crystal & symmetry & theory & effective mass of electrons [m₀] \\
\hline
C$_{14}$H$_{10}$N$_2$O$_4$S & R3, no. 146 & ML-r2SCAN+rVV10 & 8.3 \\
Cs$_2$SnGeI$_6$ & Fm$\bar{3}$m, no. 225 & ML-r2SCAN+rVV10 & 0.169 \\
Rb2LiYAs2 & Ibam & ML-r2SCAN+rVV10 & 0.76 \\
Rb$_3$Sc$_3$TiS$_8$ & R$\bar{3}$m, no. 166 & ML-r²SCAN & 1.62 \\
GeSi2N4 & P63/m & ML-r²SCAN & 0.41 \\
KNa$_5$HfAg$_2$I$_{12}$ & C2/m, no. 12 & ML-r2SCAN+rVV10 & 2.14 \\
Sc2GeTe4 & R-3m & ML-r²SCAN & 0.61 \\
K4SnO3 & Pbca & ML-r²SCAN & 1.59 \\
MnCdSi$_4$Ag$_4$S$_{12}$ & P2$_1$, no. 4 & ML-r2SCAN+rVV10 & 0.44 \\
C$_{15}$H$_{19}$AgBrN$_3$O & P$\bar{1}$, no. 2 & ML-r2SCAN+rVV10 & 6.3 \\
RbBa$_2$Sr$_2$F$_9$ & R3m, no. 160 & ML-r2SCAN+U & 0.56 \\
C$_4$H$_6$HgN$_8$S$_2$ & P2$_1$/c, no. 14 & ML-r²SCAN & 3.1 \\
LaInSe$_3$ & Pmmn, no. 59 & ML-r2SCAN+rVV10 & 0.40 \\
AcTeO$_4$F & Amm2, no. 38 & ML-r²SCAN & 0.67 \\
CePO$_3$ & P2$_1$/c, no. 14 & ML-r2SCAN+U & 43 \\
Dy$_{10}$Ta$_4$O$_{25}$ & P$\bar{1}$, no. 2 & ML-r²SCAN & 3.6 \\